Machine-learning estimates, not calculations

compound	symmetry	system	theory	remark	result
4H-silicon carbide	-	(Bi(Si) + C(Si)) complex	ML-HSE06	-	association energy for Fermi energy at the valence band edge (energy released on pairing) 0.27 eV
corundum (alumina)	-	(Y(Al) + Al(i)) complex	ML-estimated HSE06	-	association energy for (Y(Al)–Al(i))^•• formed from Y(Al)^× + Al(i)^•• (energy released on pairing) 0.51 eV
m-hafnium oxide	-	(Ba(Hf) + Sr(Hf)) complex	ML-estimated HSE06	shallow levels aren't counted	(0/2−) defect level below the bottom of the conduction band 4.14 eV
diamond cubic silicon	Fd-3m	(Ge(Si) + V(Si)) complex	surrogate HSE06	shallow levels aren't counted	(−/2−) defect level above the top of the valence band 1.04 eV
monoclinic zirconia	-	(Ti(Zr) + Cu(i)) complex	estimated HSE06	-	association energy for (Ti(Zr)–Cu(i))^× formed from Ti(Zr)′ + Cu(i)^• (energy released on pairing) 0.74 eV
alpha-quartz silica	-	(Fe(Si) + Cu(i)) complex	ML-predicted HSE06	shallow levels aren't counted	(0/2−) defect level above the top of the valence band 6.74 eV